Surrogate-model predictions for materials that may not exist (not calculations)

Q: What does ML-r2SCAN+rVV10 with HSE06 band edges give for hexagonal VB2 (10-11) on rhombohedral CdCN2 (01-12) (remark: this method failed a lab check)?
A: The electron barrier is 1.85 eV.

Q: What does ML-r2SCAN+rVV10 with HSE06 band edges give for cubic ScAs (100) on rhombohedral TlBiTe2 (01-12), lattice match 3 (remark: this method failed a lab check)?
A: The electron barrier is -0.27 eV.